Surrogate-model predictions

HfO2 (Pca21), Lu_Hf-Nb_Hf complex by surrogate HSE06 (remark: shallow levels aren't counted) → transition level above valence band (-1/-2) 4.7 eV
bulk 2H-WSe2, Ge_W substitution beside aluminum replacing a tungsten atom by ML-estimated HSE06 (remark: shallow levels aren't counted) → -1/-2 level relative to the VBM 0.58 eV
diamond-cubic C (Fd-3m), vacancy-mediated vanadium diffusion on the C sublattice, neutral by ML-predicted r²SCAN → migration barrier 6.73 eV
β-Ga2O3, Be atom occupying a Ga site beside As replacing an O atom by ML-HSE06 (remark: shallow levels aren't counted) → +2/0 thermodynamic level (from VBM) 2.36 eV
monoclinic ZrO2, Nb on Zr's site next to W on Zr's site by ML-predicted HSE06 → charge-conserving binding energy for Nb_Zr(+1) + W_Zr(+1) → Nb_Zr–W_Zr(+2) -0.06 eV
4H-SiC, vanadium-for-Si substitution neighboring an Al-for-C substitution by estimated HSE06 → binding energy (positive if they attract) (between neutral defects) 1.46 eV
corundum (Al2O3), S-on-O substitution in the first coordination shell of substitutional Sn on the Al site by estimated HSE06 (remark: shallow levels aren't counted) → location of ε(+1/-1) above the valence band edge 5.74 eV
wurtzite GaN (P63mc), B_Ga-B_Ga complex by ML-predicted HSE06 → pair binding energy for a Fermi level at the valence band's top 0.47 eV
bixbyite In2O3 (Ia-3), one S atom in place of a host O atom immediately neighbouring Al substituting for In by ML-estimated HSE06 → Fermi-level-dependent binding energy at the conduction band's bottom 0.32 eV